Predictions of a model fitted to DFT (not simulated directly).

Task: estimate the ML-DFT-r2SCAN result for a neutral In vacancy in tetragonal Fe5In2P (No. 140) (In-rich conditions).
Answer: formation energy without structural relaxation 1.32 eV

Task: estimate the ML-r2SCAN+rVV10 result for glassy La0.35Zn0.32P0.25Ga0.08Ox (remark: a learned potential made the glass).
Answer: average cation coordination number 5.28

Task: estimate the ML-r2SCAN+U+rVV10 result for RbNiCl3 (P63/mmc).
Answer: m_h* (ab plane) 3.3 m_e

Task: estimate the ML-r2SCAN shifted to the HSE06 gap result for KSrCl3 (Pnma).
Answer: static index of refraction (electronic only) 1.580

Q: What does ML-DFT-r2SCAN give for tetragonal Ag3As6Ge4 (No. 139)?
A: The arithmetic mean of the phonon frequencies is 137 cm-1.

Task: estimate the ML-DFT-r2SCAN result for triclinic Cs2KO6Os (No. 2) (300 K).
Answer: heat-capacity-weighted anharmonic linewidth-to-frequency ratio in percent 6.43

Q: What does ML-DFT-r2SCAN give for tetragonal Ge3Ir4La4 (No. 139)?
A: The electronic density of states at the Fermi level N(E_F) is 0.393 per eV per atom.

Q: What does ML-DFT-r2SCAN give for orthorhombic CoIrSn4Sr2 (No. 38)?
A: The L* value is 71.8.